Q: What does ML-DFT (r2SCAN) give for monoclinic Sr₂Mg₂In (space group C2/c)?
A: The ΔE_f is -0.25 eV/atom.

Task: estimate the ML-DFT (r2SCAN) result for an amorphous SiO₂/HfO₂ gate stack with 75% Al–25% Ge oxide dipole layer (remark: a learned potential made the glass; this method failed a lab check; the HfO2 is largely crystalline).
Answer: threshold voltage shift 0.176 V